{"formula": "CoGa3 on an InAlAs2(001) substrate", "xc": "ML-r2SCAN", "interfacial energy per unit area (γ_int) [J/m²]": 0.80}